Machine-learning estimates (not simulated directly)

According to ML-r2SCAN with HSE06 band edges, the InGaP2(001)–LaS interface (remark: this method failed a lab check) has an n-SBH of 0.87 eV.

At the ML-r2SCAN with HSE06 band edges level, the BP(001)–Ti3Ga interface (remark: this method failed a lab check) shows an n-SBH of 0.82 eV.

According to ML-r2SCAN with HSE06 band edges, the GaP(001)–Pt2Sn3 interface (remark: this method failed a lab check) has an n-SBH of 1.35 eV.

According to ML-r2SCAN with HSE06 band edges, the 4H-SiC(000-1)–ZrGa2 interface (remark: this method failed a lab check) has an n-SBH of 1.55 eV.

According to ML-r2SCAN with HSE06 band edges, FeGe on GaN(000-1) (remark: this method failed a lab check) has an n-SBH of 0.33 eV.

At the ML-r2SCAN with HSE06 band edges level, the Si(001)–AuZn interface, with Sr segregation (remark: this method failed a lab check) shows an n-SBH of 0.47 eV.

At the ML-r2SCAN with HSE06 band edges level, the InAlP2(110)–MoRh3 interface (remark: this method failed a lab check) shows an n-SBH of 1.07 eV.

According to ML-r2SCAN with HSE06 band edges, the Si(001)–CrP2 interface, with As segregation (remark: this method failed a lab check) has an n-SBH of 0.41 eV.

At the ML-r2SCAN with HSE06 band edges level, the F-terminated diamond(001)–K interface (remark: this method failed a lab check) shows an n-SBH of 0.43 eV.

At the ML-r2SCAN with HSE06 band edges level, the c-BN(110)–ZrIr2 interface (remark: this method failed a lab check) shows an n-SBH of 2.91 eV.

At the ML-r2SCAN with HSE06 band edges level, Ni3B on diamond(111) (remark: this method failed a lab check) shows an n-SBH of 4.35 eV.

At the ML-r2SCAN with HSE06 band edges level, the H-terminated diamond(111)–Zr2Ni interface (remark: this method failed a lab check) shows an n-SBH of 4.10 eV.

According to ML-r2SCAN with HSE06 band edges, Zr5Si3 on InP(110) (remark: this method failed a lab check) has an n-SBH of 0.32 eV.

According to ML-r2SCAN with HSE06 band edges, the InGaP2(110)–Zr3Ga2 interface (remark: this method failed a lab check) has an n-SBH of 0.76 eV.

At the ML-r2SCAN with HSE06 band edges level, the GaN(000-1)–ScAu interface (remark: this method failed a lab check) shows an n-SBH of 0.43 eV.

According to ML-r2SCAN with HSE06 band edges, CaGe on Cd2SeTe(110) (remark: this method failed a lab check) has an n-SBH of -0.47 eV.